Approximate values from a learned model for possibly hypothetical materials (not first-principles results):

Calculations on TlHfO(AsO4) [P21/c, #14] (at 300 kelvin) with ML-r2SCAN yield an isotopically pure lattice thermal conductivity of 1.14 W/(m K).
With ML-r2SCAN, we obtain for KIn2O3 [I4/mmm, #139] (at 300 kelvin) an isotopically pure lattice thermal conductivity of 4.6 W/(m K).
Calculations on BaGa2Al2Se7 [Pmn21, #31] (at 300 kelvin) with ML-r²SCAN+rVV10 yield an isotopically pure lattice thermal conductivity of 0.81 W/(m K).
With ML-r²SCAN+rVV10, we obtain for Mg2CdBa2Te5 [I-4m2, #119] a mean lattice thermal conductivity with one isotope of each element at 300 K by the Boltzmann equation in r2SCAN of 1.04 W/(m K).